# Neural-network predictions for materials that may not exist (not first-principles results)

When As2S3 (#173) is calculated with ML-r²SCAN and r²SCAN+rVV10, the electronic permittivity is 6.3.
We ran ML-HSE06, on the structure from r²SCAN on O4ScZr (#8) and found that its electronic permittivity in HSE06 is 4.2.
When Mg3Ti10Si2O27 (P21) is calculated with ML-HSE06, the electronic permittivity is 4.3.
When SrMg2CrO6 (R-3) is calculated with ML-r2SCAN, the electronic permittivity is 4.9.
We ran ML-HSE06 on Ga6Se7 (#11) and found that its electronic permittivity is 9.
We ran ML-r2SCAN on FeTe2O5Cl (I-4m2) and found that its electronic permittivity by r2SCAN is 5.1.
When Ga2AlCrO6 (R3) is calculated with ML-r²SCAN+U and HSE06, the electronic permittivity is 3.9.
When Ca3SrBi2Sb2O12 (R3) is calculated with ML-HSE06, the electronic permittivity is 4.2.
When CaHgP2S6 (#5) is calculated with ML-r2SCAN, the electronic permittivity by r2SCAN is 5.4.
We ran ML-r²SCANh on Sr2CaTl6O12 (P21212) and found that its electronic permittivity is 5.3.
When F5MgY (#15) is calculated with ML-r2SCAN, the electronic permittivity is 2.1.
When Al2Ca5Ge2N8 (#60) is calculated with ML-r2SCAN, the electronic permittivity is 5.0.
We ran ML-r2SCAN on Se3Si8Sn8Te21 (#11) and found that its electronic permittivity by r2SCAN is 12.
When ClRb (#225) is calculated with ML-r²SCAN and r²SCAN+rVV10, the electronic permittivity is 2.3.
When BaSe4Y2 (#70) is calculated with ML-r²SCANh, the electronic permittivity is 5.5.
We ran ML-HSE06 on Mg7U3Ni2O18 (P-1) and found that its electronic permittivity is 3.9.
When AgCuAl2Se4 (I-42m) is calculated with ML-HSE06, the electronic permittivity is 6.0.
We ran ML-r²SCAN and r²SCAN+rVV10 on Cl6HfSr (#148) and found that its electronic permittivity is 2.9.
We ran ML-r²SCAN0 on O41P4Tl8V6Zn12 (#186) and found that its electronic permittivity is 3.4.
When Br2Cl2MgNa2 (#62) is calculated with ML-r²SCAN and r²SCAN+rVV10, the electronic permittivity is 2.6.
When Bi4Ge2O5S5 (#47) is calculated with ML-HSE06, the electronic permittivity is 7.5.
When SrCa2MoN4 (Pbca) is calculated with ML-HSE06, the electronic permittivity is 4.9.
When Ac2CoO6Zn (#148) is calculated with ML-HSE06, the electronic permittivity is 6.0.
When Cl5DyTl2 (#62) is calculated with ML-r2SCAN, the electronic permittivity by r2SCAN is 3.8.
When As6EuO24Ti4 (#148) is calculated with ML-r2SCAN, the electronic permittivity is 4.2.
When Cs8S2SeTe (#139) is calculated with ML-HSE06, the electronic permittivity is 3.4.
When BaScTe4Y (#186) is calculated with ML-r2SCAN, the electronic permittivity by r2SCAN is 7.9.
We ran ML-HSE06 on CsO5SbV (#19) and found that its electronic permittivity is 3.0.
We ran ML-r2SCAN on AlAu6Sb3Sr6W2 (#122) and found that its electronic permittivity is 16.
When AlNb3(VO4)6 (R3) is calculated with ML-r²SCAN+U and HSE06, the electronic permittivity is 4.1.
When Bi2GeS4 (#166) is calculated with ML-r2SCAN, the electronic permittivity is 15.
When F4MnRb (#14) is calculated with ML-r²SCAN+U and HSE06, the electronic permittivity is 2.3.